Approximate values: calculated results with some random noise added.

The approximate r²SCAN+rVV10 with HSE06 band edges data give the EF − Ev at the interface for P4/nmm HfSiS(001) on Cm InGa3N4(010) [wurtzite (11-20)] (remark: this method failed a lab check: a barrier's change between two metals on one substrate) as 1.05 eV.
The EF − Ev at the interface for a Ru₂P contact to 6H-SiC (0001) (remark: this method failed its lab check), according to approximate r²SCAN with HSE06 band edges, is 1.96 eV.
Going by approximate r²SCAN with HSE06 band edges, the EF − Ev at the interface for a PtSn₂ contact to Ge (110) (remark: this method failed its lab check) should be 0.0 eV.
Density functional theory with approximate r²SCAN with HSE06 band edges puts the EF − Ev at the interface for largely disordered TlZn on top of a-ZrO₂, with 7 interfacial O atoms per nm² (remark: a learned potential made the glass; doubtful) at about 2.7 eV.
For a ZrRh₃ contact to Si (110) (remark: this method failed its lab check), the approximate r²SCAN with HSE06 band edges EF − Ev at the interface is about 0.56 eV.
Here the EF − Ev at the interface for an ErAs contact to AlN (0001) (remark: this method failed its lab check; 4f levels left out) is given by approximate r²SCAN with HSE06 band edges as 1.92 eV.
The EF − Ev at the interface for the La₂BiO₂ (103) [I4/mmm]/AlInP₂ (100) [P4̄m2] [zincblende (110)] interface (remark: this method failed a lab check: a barrier's change between two metals on one substrate), according to approximate r²SCAN+rVV10 with HSE06 band edges, is 1.20 eV.
As for an Ag (111) contact to single-layer MoSSe (Se side down) (remark: this method failed a lab check: a barrier's change between two contacts, against spectra), the EF − Ev at the interface with approximate r²SCAN+rVV10 with HSE06 band edges comes out at 1.61 eV.
The approximate r²SCAN+rVV10 with HSE06 band edges number for the EF − Ev at the interface of the BaAg₅ (112̄1) [P6/mmm]/Si₂N₂O (110) [Cmc2₁] interface (remark: this method failed a lab check: a barrier's change between two metals on one substrate) is 2.50 eV.
Note on Pnma HfSi(110) on F-43m GaAs(100) (remark: this method failed a lab check: a barrier's change between two metals on one substrate): EF − Ev at the interface with approximate r²SCAN+rVV10 with HSE06 band edges is about -0.09 eV.
If you need the EF − Ev at the interface for TaSi2 on Si(001), with segregated Ga (remark: this method failed its lab check), approximate r²SCAN with HSE06 band edges gives about -0.08 eV.
Using approximate r²SCAN with HSE06 band edges, we find that the EF − Ev at the interface for Y5Si3 on Si(001), with segregated B (remark: this method failed its lab check) is about 1.1 eV.
Question: For the Ti₃AlN (111) [Pm3̄m]/Ba₄Ta₂O₉ (0001) [P6₃/m] interface (remark: this method failed a lab check: a barrier's change between two metals on one substrate), what is the EF − Ev at the interface in approximate r²SCAN+rVV10 with HSE06 band edges? Answer: about 0.97 eV.
If you need the EF − Ev at the interface for a ZrOs contact to 6H-SiC (0001) (remark: this method failed its lab check), approximate r²SCAN with HSE06 band edges gives 1.92 eV.
